Estimated by a model fitted to DFT

ML-r2SCAN run on Y2O3, B on the Y site paired with a Y vacancy, q = -3, bixbyite finished: hopping barrier for long-range diffusion = 2.37 eV
estimated r2SCAN run on Si, Zr_Si bound to a nearest-neighbour Si vacancy with charge -2, diamond-cubic finished: migration barrier = 2.22 eV
ML-HSE06 run on ZrSiO4 [I41/amd], Y migration by the interstitial mechanism, zircon-type, charge +3 finished: migration energy = 0.71 eV
estimated HSE06 run on SiC [P63mc], Zr_C bound to a nearest-neighbour C vacancy [0], 4H finished: activation energy for migration = 5.21 eV
ML-predicted r2SCAN run on Nb [Im-3m], iodine hopping via vacancies, bcc, on Nb's site, paired with a vacancy of Nb finished: migration barrier = 1.17 eV
ML-estimated r2SCAN run on Ir, Se_Ir–V_Ir pair, fcc finished: kinetic barrier to long-range diffusion = 2.02 eV
estimated r2SCAN run on rutile GeO2, S(i) [0] finished: diffusion barrier = 0.82 eV
ML-r2SCAN run on bixbyite In2O3, H atom at an interstitial site carrying total charge +1 finished: migration barrier = 0.87 eV
surrogate r2SCAN run on Al2O3 [R-3c], Ge interstitial in the +2 charge state, corundum finished: kinetic barrier to long-range diffusion = 2.46 eV
estimated r2SCAN run on Pt [Fm-3m], In_Pt bound to a nearest-neighbour Pt vacancy, fcc finished: migration barrier = 1.53 eV
ML-estimated r2SCAN run on CdTe [F-43m], interstitial Ge diffusion, zinc-blende, charge +2 finished: energy barrier for diffusion (excluding formation) = 0.71 eV
surrogate HSE06 run on TiO2 [P42/mnm], Au(i)^-1, rutile finished: migration barrier = 0.97 eV
ML-predicted r2SCAN run on SiO2, Se on interstitial sites, q = +2, α-quartz finished: long-range migration barrier = 0.65 eV
surrogate r2SCAN run on ZrO2 [P21/c], Mo migration by the interstitial mechanism, monoclinic, charge +3 finished: migration barrier = 2.51 eV
ML-predicted r2SCAN run on La2O3, Cu_La–V_La pair in charge state -4, hexagonal finished: diffusion barrier = 1.56 eV
ML-r2SCAN run on rhombohedral LiTaO3, Cu_i(0) finished: rate-limiting migration barrier = 0.81 eV
estimated r2SCAN run on InP [F-43m], Re migration by the interstitial mechanism, zinc-blende, charge +2 finished: migration barrier = 1.33 eV
surrogate r2SCAN run on YF3 [Pnma], As migration by the interstitial mechanism, orthorhombic, charge +5 finished: migration energy = 2.22 eV
estimated r2SCAN run on ZnTe [F-43m], Ga migration by the interstitial mechanism, zinc-blende, charge +1 finished: long-range migration barrier = 0.97 eV